Estimated by a model fitted to DFT

beta-Ga₂O₃, complex formed by chlorine substituting for oxygen and arsenic substituting for oxygen (Cl_{O}–As_{O})
functional: ML-HSE
remark: shallow levels aren't counted
transition level above valence band (+2/+1): 2.14 eV

HfZrO4 in Pc, Ti on Zr's site next to W on Zr's site, an ordered alloy
functional: ML-HSE
remark: shallow levels aren't counted
transition level above valence band (+3/+2): 0.31 eV

rutile GeO2 in P42/mnm, Fe on Ge's site next to Ga on Ge's site
functional: ML-HSE
remark: shallow levels aren't counted
transition level above valence band (-1/-2): 1.9 eV

ceria (CeO₂) in Fm3̄m, complex formed by tungsten substituting for cerium and lanthanum substituting for cerium (W_{Ce}–La_{Ce})
functional: estimated HSE
remark: shallow levels aren't counted
transition level above valence band (+1/0): 2.87 eV

3C-SiC in F-43m, vacancy of C next to interstitial Ni
functional: ML-HSE
remark: shallow levels aren't counted
transition level above valence band (+2/+1): 1.23 eV

HfO2 in Pca21, Nb on Hf's site next to W on Hf's site
functional: ML-predicted HSE
remark: shallow levels aren't counted
transition level above valence band (-4/-5): 5.55 eV

monoclinic ZrO₂ in P2₁/c, complex formed by the manganese interstitial and barium substituting for zirconium (Mnᵢ–Ba_{Zr})
functional: ML-HSE
remark: shallow levels aren't counted
transition level above valence band (0/-1): 3.16 eV

cubic BAs, complex formed by zirconium substituting for boron and an arsenic-on-boron antisite defect (Zr_{B}–As_{B})
functional: ML-predicted HSE
remark: shallow levels aren't counted
transition level above valence band (+2/+1): 0.78 eV